Surrogate-model predictions

Pt₂Si (101) on an A15 W (111) substrate | ML-predicted r²SCAN+rVV10 | ideal work of separation: 4.99 J m-2
Fddd RuAl2(001) on P-3m1 AgScSe2(10-12) | ML-predicted r²SCAN+rVV10 | ideal work of separation: 1.39 J m-2
HfMo₂ (111) on a MgH₂ (101) substrate | ML-predicted r²SCAN+rVV10 (remark: this method failed a lab check: work of separation) | ideal work of separation: 2.55 J m-2
LiTl (100) on a ZrB₁₂ (100) substrate | ML-predicted r²SCAN+rVV10 | ideal work of separation: 2.45 J m-2
V₃Ge (110) on a Nb₄O₅ (100) substrate | ML-predicted r²SCAN+rVV10 | ideal work of separation: 4.44 J m-2
Ru (101̄0) on a BeO₂H₂ (011) substrate | ML-predicted r²SCAN+rVV10 (remark: this method failed a lab check: work of separation) | ideal work of separation: 0.83 J m-2
hexagonal NbN (101̄0) on a VTc (110) substrate | ML-predicted r²SCAN+rVV10 | ideal work of separation: 3.94 J m-2
zinc-blende BN (111)B on a B₆P (011̄2) substrate | ML-predicted r²SCAN+rVV10 | ideal work of separation: 2.43 J m-2
Mg (101̄0) on an InBr (010) substrate | ML-predicted r²SCAN+rVV10 (remark: this method failed a lab check: work of separation) | ideal work of separation: 0.45 J m-2
W₂C (101) on a Ti₂N (111) substrate | ML-predicted r²SCAN+rVV10 | ideal work of separation: 4.37 J m-2
PbTe (110) on a CdZnTe₂ (100) [zincblende (110)] substrate | ML-predicted r²SCAN+rVV10 | ideal work of separation: 0.67 J m-2
RbN₃ (001) on a cubic GaN (110) substrate | ML-predicted r²SCAN+rVV10 | ideal work of separation: 0.83 J m-2
BaCO₃ (101) on a t-ZrO₂ (001) substrate | ML-predicted r²SCAN+rVV10 | ideal work of separation: 0.81 J m-2
F-43m BeTe(100) on I-42d SiO2(001) | ML-predicted r²SCAN+rVV10 | ideal work of separation: 1.82 J m-2
LaMg₃ (100) on an Ac (110) substrate | ML-predicted r²SCAN+rVV10 | ideal work of separation: 1.49 J m-2
KNbO₃ (100) on a HgF₂ (110) substrate | ML-predicted r²SCAN+rVV10 | ideal work of separation: 0.75 J m-2
Ca₂Si (100) on a TiPtSn (110) substrate | ML-predicted r²SCAN+rVV10 | ideal work of separation: 1.61 J m-2
InP (110) on a NaTmS₂ (101̄4) substrate | ML-predicted r²SCAN+rVV10 | ideal work of separation: 0.56 J m-2
ScPO₄ (110) on a Li₂O (111) substrate | ML-predicted r²SCAN+rVV10 | ideal work of separation: 0.54 J m-2
P-3m1 SnSe2(0001) on Immm CsO(010) | ML-predicted r²SCAN+rVV10 | ideal work of separation: 0.47 J m-2
Fm-3m TbTe(100) on Fm-3m Pd(111) | ML-predicted r²SCAN+rVV10 | ideal work of separation: 2.78 J m-2
Pt₂Ge (101̄0) on a MgGeO₃ (110) substrate | ML-predicted r²SCAN+rVV10 (remark: this method failed a lab check: work of separation) | ideal work of separation: 0.86 J m-2
TaB₂ (101̄1) on a Ti₂GaC (0001) substrate | ML-predicted r²SCAN+rVV10 | ideal work of separation: 4.67 J m-2
Hf (101̄1) on a Co₂MnSi (110) substrate | ML-predicted r²SCAN+rVV10 | ideal work of separation: 4.27 J m-2